Estimates, from a fitted model

# ML-estimated electronic dielectric constant; ML-estimated incompressibility [GPa]; ML-estimated formation enthalpy per atom [eV atom⁻¹]; ML-estimated coefficient of linear thermal expansion [10⁻⁶/K]
N12P3Bi2, 5.6 61 0.28 12
Li2Co2MoF10, 2.31 63 -2.7 18
MgNb2Co3Cl2O16, 3.49 61 -1.6 14
YbCl, 5.3 33.9 -2.1 26
K4ReI8, 3.72 11.4 -1.1 34
Al2BeSrS5, 4.82 54 -1.6 11
K0.5Na0.5B5.67, 6.3 128 -0.17 11
TeI0.94Cl0.06, 10.9 15.2 -0.10 30
I4/mmm Gd2NiO4, 4.86 149 -3.0 12
Li0.1MnO1.69S0.31, 3.48 95 -1.9 11
SnAs2S6, 7.0 18.9 -0.25 18
Fe2.565Al0.285O4, 5.7 203 -1.9 9
P0.6As0.4, 12.2 29.4 -0.03 11
Al0.08Mg1.92Si, 13.9 55 -0.22 13
R-3m Ni0.93Nb0.07O, 5.2 190 -1.4 11
Sc2Ti2O7, 5.2 195 -3.6 9
Fe2S3O8, 3.07 39.6 -1.4 14
KLi3MoO5, 3.05 45.7 -2.2 23
Pb0.97Zn0.03O, 6.2 28.2 -1.1 19
Pnma LiHoO2, 3.35 108 -3.3 12
Ho0.98Dy0.02Br3, 3.45 18.2 -2.2 22
V0.3P0.7S2, 5.3 14.9 -0.50 18
Cu2Mg2Fe12O22, 5.5 177 -1.8 9
Li2ZnCu3Cl10, 3.17 19.3 -1.2 23
In0.22Fe0.78N, 11.2 148 -0.13 7.6
MgGaGe3BiSe10, 8.0 33.4 -0.53 9
P21/c P0.04As1.96O3, 3.69 20.3 -1.4 34
F3LiNi, 2.18 83 -2.6 20
I-42d ScTl0.01Cu0.99S2, 7.6 80 -1.5 10
Mg2Al2S5, 4.86 59 -1.5 12
Pmmn NaP2O5, 2.39 40.2 -2.4 20
KBi3PdF12, 2.78 45.8 -2.3 19